Within ML-DFT (r2SCAN), YRh3Ga2 intermetallic (space group P6/mmm) is found to have an estimated band gap Eg of 0.00 eV.
85.7SiO2–13.1Ta2O5–1.1Sc2O3 glass (mol%) was studied in ML-DFT (r2SCAN) (remark: a learned potential made the glass), where its estimated energy gap including band tails equals 4.16 eV.
Y8Sn3PbSe2 (yttrium tin lead selenide) (space group I4/mmm) was studied in ML-r²SCAN+rVV10, where its modulus of rigidity equals 39.5 GPa.
Within ML-DFT (r2SCAN), Zr0.92Nb0.08O1.02N0.68 glass (remark: a learned potential made the glass) is found to have a DC dielectric constant of 29.2.
Within ML-r²SCAN+rVV10, Cu(111) on K-ended KMgF3(001) (cubic perovskite structure) (remark: this method failed a lab check) is found to have a work of separation W_sep of 0.30 J/m².
A (001) slab of SrCaSn intermetallic (space group Pnma) (from the bulk band edges) was studied in ML-DFT (r2SCAN), where its ionization potential (IP) equals 2.57 eV.
A (100) slab of KBiO2 (potassium bismuth oxide) (space group Fd-3m) was studied in ML-DFT (r2SCAN), where its E_surf equals 0.25 J/m².
Pnma CaTiO3(100) on Amm2 KNbO3(010), fit 2 was studied in ML-r²SCAN+rVV10 with HSE06 band edges, where its VBO (CaTiO3 relative to KNbO3) equals -0.11 eV.
Within ML-r²SCAN with HSE06 band edges, Te at the S position in Ti2Sm2O5S2 (space group I4/mmm) (under the most favorable growth conditions for the defect) (remark: further charges may be stable) is found to have a defect formation energy E^f for a mid-gap Fermi level of 0.83 eV.
Hf6InAl intermetallic (space group P4/mmm) was studied in ML-r²SCAN, quasi-harmonic to first order, where its mean linear thermal expansion coefficient at 300 K from r2SCAN equals 7.9 ppm/K.
monolayer indium monoselenide contacted by rhodium(111) was studied in ML-r²SCAN+rVV10 with HSE06 band edges (remark: this method failed a lab check), where its Schottky barrier height for electrons equals 0.52 eV.
Within ML-hybrid DFT (HSE06), 66.3SiO2–26.7MgO–3.7Ta2O5–3.2La2O3 glass (mol%) (remark: a learned potential made the glass) is found to have an estimated energy gap including band tails of 5.45 eV.
WRhTiSCl16 (space group Pbam) was studied in ML-r²SCAN+U+rVV10, where its hole effective mass equals 10.8 mₑ.
Ru2SrGeN (space group Cmcm) was studied in ML-r²SCAN, quasi-harmonic to first order, where its mean linear thermal expansion coefficient at 300 K from r2SCAN equals 8.3 ppm/K.
Within ML-r²SCAN with HSE06 band edges, La at the Mg position in Mg2Ge (magnesium germanide) (space group Fm-3m) (under the most favorable growth conditions for the defect) (remark: further charges may be stable) is found to have a defect formation energy E^f for a mid-gap Fermi level of 1.40 eV.
Within ML-DFT (r2SCAN), the In4PTe3(131) surface (space group Cmmm) is found to have an E_surf of 0.27 J/m².